Provenance: each value below was estimated by a machine-learned model emulating the named method, and none was calculated or measured. Some random noise has been added.

For the binding energy E_b (neutral defects, > 0 is attractive) of Al on Ti's site next to Sb on Ti's site in rutile TiO2 (P42/mnm), ML-predicted HSE yields 3.16 eV.
For an interstitial nitrogen atom next to a phosphorus vacancy in 3C-gallium(III) phosphide, the binding energy for neutral defects (isolated defects minus complex) at the ML-predicted HSE level of theory is about 4.7 eV.
For the complex formed by a Si substitutional on N and an interstitial Ru atom (Si_N–Ru_i) in zinc-blende boron nitride, we find the ML-predicted HSE pairing energy (neutral pair from neutral constituents, energy released on pairing) to be 4.6 eV.
Estimated binding energy (positive if they attract) (between neutral defects) for interstitial H next to interstitial W in h-BN (P63/mmc) (ML-predicted HSE): 2.78 eV.
Using ML-predicted HSE, we find that the pairing energy (isolated neutral defects minus neutral pair, positive if bound) for an adsorbed Mn atom adjacent to one Zn atom adsorbed on the sheet in 1L WS2 is 2.2 eV.
Our ML-predicted HSE estimate of the association energy (> 0 is attractive) for neutral pair from neutral constituents for a vacancy–S defect pair (VAl–SAs) in zinc blende aluminium arsenide is about 2.5 eV.
ML-predicted HSE predicts the binding energy of the complex for neutral defects (> 0 is attractive) for As on O's site next to Ca on Hf's site in monoclinic HfO2 (P21/c) to be 2.45 eV.
With the ML-predicted HSE functional, the complex binding energy (neutral pair from neutral constituents, positive means attraction) for N on S's site next to Ru on Mo's site in 2H-MoS2 (P63/mmc) works out to about 0.5 eV.
Note that the ML-predicted HSE E<sub>bind</sub> for neutral pair from neutral constituents (isolated defects minus complex) for an interstitial Fe atom paired with a Sb atom occupying a N lattice site (Fe<sub>i</sub>–Sb<sub>N</sub>) in wurtzite aluminum nitride (#186) is about 0.7 eV.
If you need the association energy (neutral defects, > 0 is attractive) for the complex formed by an Ag interstitial and a C substitutional on Te (Agᵢ–C_Te) in cubic ZnTe, ML-predicted HSE gives about 1.9 eV.
Q: What is the ML-predicted HSE binding energy (cost of moving the two defects far apart, all species neutral) for the nearest-neighbour configuration of substitutional Si on the S site and Bi on the S sublattice in 1L WS2? A: 1.12 eV.
[ML-predicted HSE] The binding energy of the complex for neutral pair from neutral constituents (positive if bound) for interstitial Fe next to interstitial Ru in zinc-blende ZnS (F-43m) is 1.6 eV.
With exchange and correlation described by ML-predicted HSE, the binding energy of the complex (neutral defects, > 0 is attractive) for oxygen substituting for arsenic paired with a tungsten interstitial defect in cubic boron arsenide is 3.3 eV.
The ML-predicted HSE prediction for the Eb for neutral pair from neutral constituents (isolated defects minus complex) of P substituting for In next to Na in an interstitial position in CuAu-I ordered In0.5Ga0.5As (#115, ordered mixed crystal) is 0.31 eV.
If you need the binding energy for neutral defects (isolated defects minus complex) for Sr on Ga's site next to interstitial Ni in β-Ga2O3 (C2/m), ML-predicted HSE gives 3.4 eV.
The ML-predicted HSE prediction for the binding energy (positive if they attract) (between neutral defects) of the Na–P complex (Na_Zr–P_O) in monoclinic ZrO2 (P2_1/c, monoclinic) is about 4.55 eV.
